Calculated results with some random noise added

Al2O3, interstitial Mo in the +2 charge state, corundum, unpaired electrons: 2 by approximate HSE06 (remark: 1 of the search's elastic bands or relaxations gave no result, which could hide a lower path) -> diffusion barrier (along [0 0 1]) 3.7 eV